ML-r2SCAN gives AgLa4AuO8 (space group I4mm) an electronic permittivity of 5.4.
ML-HSE06 gives hexagonal Mg$_{6}$SiO$_{8}$ (space group P6$_{3}$/mmc) an electronic permittivity of 2.8.
ML-r²SCAN and r²SCAN+rVV10 predicts that orthorhombic Zn$_{6}$As$_{3}$Se$_{2}$I$_{3}$Cl$_{2}$ (space group Pmmn) has an electronic permittivity of 5.8.
ML-r2SCAN predicts that GeC (space group Pbca) has an electronic permittivity by r2SCAN of 7.5.
ML-r2SCAN predicts that monoclinic Mg$_{15}$WSi$_{16}$O$_{48}$ (space group Cm) has an electronic permittivity by r2SCAN of 3.2.
ML-HSE06 gives rhombohedral Ga$_{7}$Se$_{10}$ (space group R32) an electronic permittivity of 6.3.
ML-HSE06 predicts that Ag2 Ce1 Rb2 S4 (space group C2/m) has an electronic permittivity of 5.4.
ML-r2SCAN predicts that orthorhombic SmAlO$_{3}$ (space group Pnma) has an electronic permittivity of 4.1.
ML-r2SCAN gives monoclinic Hg$_{2}$SrSnS$_{2}$Se$_{2}$ (space group C2) an electronic permittivity by r2SCAN of 7.7.
ML-HSE06 gives monoclinic FeTi$_{4}$(PO$_{4}$)$_{6}$ (space group C2) an electronic permittivity of 3.3.
ML-HSE06, on the structure from r²SCAN gives Gd3BiO6 (space group P-1) an electronic permittivity in HSE06 of 4.1.
ML-r²SCAN+U and HSE06 gives CrCo2AgPdO7 (space group Pc) an electronic permittivity of 8.